Output of a DFT surrogate for known or invented materials (not first-principles results)

crystal & space group & system & method & remark & result \\
\hline
CsAgTe & P-1 & (100) surface & ML-r2SCAN+rVV10 & - & γ_surf 0.25 J m-2 \\
SrMnSi4O10 & P4/ncc & - & ML-r2SCAN+U and HSE06 & - & static relative permittivity 6.23 \\
Ag (001) bonded to CaZrO3 (001) & - & - & ML-r2SCAN+rVV10 & this method failed a lab check & interfacial work of separation 0.84 J m-2 \\
Tl4Mo5O17(010) surface & P-1 & from the bulk band edges & ML-r2SCAN meta-GGA & - & ionization energy 6.54 eV \\
C2H8Co2S8P2 & C2/c & - & ML-r2SCAN+rVV10 & without LO-TO splitting & highest phonon wavenumber at q = 0 (without LO–TO splitting) 3387 1/cm \\
Li (110) bonded to BeAl2O4 (101) & - & - & ML-r2SCAN+rVV10 & this method failed a lab check & interfacial work of separation 1.54 J m-2 \\
La2ScAlS6 & P21/c & S vacancy & ML-DD-RSH-CAM & further charges may be stable & (−1/0) CTL above the VBM 2.92 eV \\
InxGa1−xAs (x = 0.75)/In0.5Ga0.5As0.1875P0.8125 interface on a (001) AlP0.75Sb0.25 substrate & - & - & ML-HSE06+SOC & this method failed a lab check & CBM of In0.5Ga0.5As0.1875P0.8125 relative to In0.75Ga0.25As 0.60 eV \\